Surrogate-model predictions

Pnma MoGe2(101)/P42/mnm MoO2(001) | estimated r²SCAN+rVV10 | work of separation: 2.06 J/m²
Fm-3m Rb2Se(111)/Pnma SrCO3(100) | estimated r²SCAN+rVV10 | work of separation: 0.27 J/m²
I4/mmm MoSi2(001)/Pnma TiB(001) | estimated r²SCAN+rVV10 | work of separation: 4.69 J/m²
P4/mmm Ba2Nb5O9(001)/P-4m2 AlInP2(100) [zincblende (110)] | estimated r²SCAN+rVV10 (remark: this method failed a lab check: work of separation) | work of separation: 0.92 J/m²
Cmcm SrSn(010)/Pnma Fe3C(010) | estimated r²SCAN+rVV10 | work of separation: 1.81 J/m²
C2/m Ni3Sn4(100)/Fm-3m MgO(100) | estimated r²SCAN+rVV10 (remark: this method failed a lab check: work of separation) | work of separation: 1.06 J/m²
Pm-3m TmIn3(110)/Pnma Sb2Se3(100) | estimated r²SCAN+rVV10 (remark: this method failed a lab check: work of separation) | work of separation: 1.25 J/m²
P4/mmm CoPt(001) on Pm-3m BaNbO3(100) | estimated r²SCAN+rVV10 | work of separation: 2.69 J/m²
I4/mmm Gd2BiO2(101)/R-3 MnTiO3(01-12) | estimated r²SCAN+rVV10 (remark: this method failed a lab check: work of separation) | work of separation: 1.69 J/m²
Fm-3m Ir(110)/Pm-3m LaPb3(110) | estimated r²SCAN+rVV10 | work of separation: 3.35 J/m²
P-31m Ta2N(0001)/C2/m NbAs2(001) | estimated r²SCAN+rVV10 | work of separation: 4.38 J/m²
P-62m Pt2Ge(10-10)/C2/m Ca3V2O8(100) | estimated r²SCAN+rVV10 (remark: this method failed a lab check: work of separation) | work of separation: 0.96 J/m²